| crystal | space group | case | functional | remark | result |
|---|---|---|---|---|---|
| orthorhombic Hf4Ta11C9 | Pnma | - | ML-DFT (PBEsol) | - | predicted band gap 0.0 eV |
| Tb2O2Te(101) (I4/mmm)/Nd2O2Se(01-11) (P-3m1) stack, fit 3 | - | - | ML-r2SCAN+rVV10 with HSE06 band edges | 4f levels left out | valence offset (film less substrate) 1.1 eV |
| orthorhombic Ti3IrB4 | Pmmm | - | ML-r2SCAN meta-GGA | - | plasma frequency 3.5 eV |
| tetragonal CuSr2NiN2 | P42/mnm | - | ML-r2SCAN meta-GGA | - | bulk modulus 96 GPa |
| InN(10-10) (P63mc) on RbCl(100) (Fm-3m), fit 2 | - | - | ML-r2SCAN+rVV10 | this method failed a lab check | work of separation 0.5 J/m² |
| cubic Ca2AuP | Fm-3m | temperature: 300 | ML-r2SCAN+rVV10 | - | mean lattice thermal conductivity with one isotope of each element at 300 K by the Boltzmann equation in r2SCAN 1.6 W/(m K) |
| CuAu(101)/calcite-structured MgCO3(10−14) | - | - | ML-r2SCAN+rVV10 | this method failed a lab check | work of separation 0.5 J/m² |
| monolayer α-In2Se3 (tetrahedral In down)/Mg(10-10) interface | - | - | ML-r2SCAN+rVV10 with HSE06 band edges | this method failed a lab check | electron barrier 0.0 eV |
| BaF4 | P21/m | - | ML-r2SCAN meta-GGA | - | static permittivity 17 |
| tetragonal Nb2IrB2 | P4/mnc | boron vacancy migration, path: the easiest | ML-r2SCAN on a learned potential's paths | - | migration barrier 2.8 eV |
| orthorhombic MgGaF5 | Immm | - | ML-r2SCAN meta-GGA | - | electronic permittivity by r2SCAN 2.0 |
| monolayer WSSe (S side down) on VN(100) | - | - | ML-r2SCAN+rVV10 | - | unrelaxed work of separation 0.6 J/m² |
| rhombohedral LiGa3 | R32 | - | ML-r2SCAN meta-GGA | - | resistivity at 300 K 33 μΩ cm |
| hexagonal BaSb | P63/mmc | - | ML-r2SCAN meta-GGA | - | shear modulus 15 GPa |
| hexagonal CsMgSb | P63/mmc | at 300 K | ML-r2SCAN+rVV10 | - | isotopically pure lattice thermal conductivity 2.7 W/(m K) |
| CsZnBi | P63/mmc | (11-28) surface | ML-RPBE | - | work function 2.8 eV |
| monoclinic C2H4K2N8O2(110) surface | P21/c | from the bulk band edges | ML-HSE06 hybrid DFT | - | ionization potential 6.5 eV |
| orthorhombic Sc6CuZn5 | Cmmm | - | ML-r2SCAN meta-GGA | - | energy of formation -0.4 eV per atom |
| monoclinic Cr3MoO12(021) surface | Cc | - | ML-r2SCAN meta-GGA | - | surface energy 0.2 J/m² |
| Si(111)/Mo2B interface | - | - | ML-r2SCAN with HSE06 band edges | this method failed a lab check | electron barrier 0.5 eV |
| tetragonal ordered Na0.8Li1.2S | I41/a | - | ML-r2SCAN meta-GGA | - | energy of formation -1.4 eV per atom |
| TiN(001)/Zr-terminated orthorhombic perovskite-structured CaZrO3(010) | - | - | ML-r2SCAN+rVV10 with HSE06 band edges | - | electron barrier 1.4 eV |
| CaNpPt6 | P3m1 | - | ML-r2SCAN meta-GGA | - | shear modulus 63 GPa |
| tetragonal Ni2Pt3(106) surface | I4/mmm | - | ML-r2SCAN meta-GGA | - | adsorption energy of CO by r2SCAN -1.8 eV |
| monoclinic PtCuGe | Cc | - | ML-r2SCAN meta-GGA | - | plasma frequency 4.6 eV |
| monolayer PbI2/Mo(110) interface | - | - | ML-r2SCAN+rVV10 | - | unrelaxed work of separation 2.1 J/m² |
| hexagonal Ru | P63/mmc | dilute N_{Ru} | ML-r2SCAN+rVV10 | - | heat of solution from its element 2.5 eV |
| cubic ordered ZnTe0.25Se0.75 | P-43m | Mn_{Zn} | ML-r2SCAN+rVV10 with HSE06 band edges | further charges may be stable | transition level above valence band (+1/0) 0.0 eV |
| triclinic K2PrSbS4 | P-1 | K_{i} | ML-r2SCAN with HSE06 band edges | further charges may be stable; 4f levels left out | transition level above valence band (0/-1) 1.9 eV |
| ZrH2(101) (I4/mmm) contact to CuAlS2(101) (I-42d) | - | - | ML-r2SCAN+rVV10 with HSE06 band edges | this method failed a lab check | electron barrier 1.4 eV |
| KSc2PaS4 | R-3m | - | ML-r2SCAN+rVV10 | - | energy of formation -2.0 eV per atom |
| BaTiSi3O9(11-20) (P-6c2)/AlGa3N4(010) (Cm) [wurtzite (11-20)] stack | - | - | ML-r2SCAN+rVV10 with HSE06 band edges | - | valence offset (film less substrate) -1.8 eV |